* amorphous Hf65La23Y12 oxynitride with 22% N: ML-r2SCAN+rVV10 (remark: a learned potential made the glass) mass density 8.25 g/cm^3